Estimated by a model fitted to DFT

Os (0001) bonded to rock salt-type HfC (001); ML-r2SCAN+rVV10 (remark: this method has passed no lab check, and failed one on pairs that react); W_sep 3.42 J/m2
TiH2 (101) [I4/mmm]/PrPt2 (100) [Fd-3m] interface; ML-r2SCAN+rVV10; W_sep 2.46 J/m2
TiSi (210) [Pnma]/ZnO2H2 (101) [P2_12_12_1] interface; ML-r2SCAN+rVV10 (remark: this method failed a lab check: work of separation); W_sep 1.15 J/m2
Na (110) bonded to ζ-Fe2N-type V2C (110); ML-r2SCAN+rVV10 (remark: this method has passed no lab check, and failed one on pairs that react); W_sep 1.26 J/m2
TiSi (001) [Pnma]/Ca2AsI (0001) [R-3m] interface; ML-r2SCAN+rVV10 (remark: this method failed a lab check: work of separation); W_sep 0.43 J/m2
Co2B (110) [I4/mcm]/MoGe2 (001) [Pnma] interface; ML-r2SCAN+rVV10; W_sep 4.15 J/m2
Ru5Si3 (110) [Pbam]/BaCu2Se2 (100) [Pnma] interface; ML-r2SCAN+rVV10 (remark: this method failed a lab check: work of separation); W_sep 2.66 J/m2
Fm-3m PtSn2(110) on Pm-3m MgAu(110); ML-r2SCAN+rVV10; W_sep 1.69 J/m2
Y2C3 (110) [I-43d]/ZrTe3 (001) [P2_1/m] interface; ML-r2SCAN+rVV10; W_sep 1.83 J/m2
I4/mmm In(001) on Pm-3m SrMg(100); ML-r2SCAN+rVV10; W_sep 1.54 J/m2
PtSb (10-10) [P6_3/mmc]/Pd2Si (10-10) [P-62m] interface; ML-r2SCAN+rVV10; W_sep 1.83 J/m2
AuZn (111) [Pm-3m]/V3B4 (110) [Immm] interface; ML-r2SCAN+rVV10; W_sep 2.87 J/m2
Pbcn Mo2C(111) on I41/amd WB(001); ML-r2SCAN+rVV10; W_sep 4.06 J/m2
In(101) on MgWO4(−111) (wolframite structure); ML-r2SCAN+rVV10 (remark: this method failed a lab check: a work of adhesion's change between two substrates); W_sep 0.38 J/m2
La (111) [Fm-3m]/LaMg2 (111) [Fd-3m] interface; ML-r2SCAN+rVV10; W_sep 1.89 J/m2
CrB (010) [Cmcm]/Cu3Au (100) [Pm-3m] interface; ML-r2SCAN+rVV10; W_sep 3.81 J/m2